Approximate values from a learned model for real and hypothetical materials (not simulated directly)

* thortveitite-structured Y2Si2O7(110)/CuAu(101) interface: ML-r2SCAN+rVV10 with HSE06 band edges electron barrier 2.89 eV
* a-Ti0.8Ga0.2O1.9 in contact with SiGe: ML-r2SCAN with hybrid band edges (remark: a learned potential made the glass; this method failed a lab check) electron barrier 0.55 eV
* MoSc4 (Pnnm): ML-revTPSS estimated band gap 0.00 eV
* Nb2Cr3Sn (Pmm2): ML-r2SCAN meta-GGA bulk modulus 132 GPa
* InAlN (12.5% In)/In0.1875Al0.4375Ga0.375N heterostructure grown on GaN(0001): ML-HSE06+SOC (remark: this method failed a lab check) electron barrier from the first layer into the second -0.70 eV
* glassy SnInAlOx (Sn:In:Al = 49:40:11): ML-r2SCAN+rVV10 (remark: a learned potential made the glass) Young's modulus 122 GPa
* Ta2Cr3Co (R-3m), (10-14) surface: an ML model of the study of adsorption in HSE06+D4 (starting from r2SCAN's structures) adsorption energy of H by HSE06+D4 -1.27 eV
* hexagonal Ti(0001)/cubic LiCl(100) Schottky contact, lattice match 2: ML-r2SCAN+rVV10 with HSE06 band edges (remark: this method failed a lab check) electron barrier 2.30 eV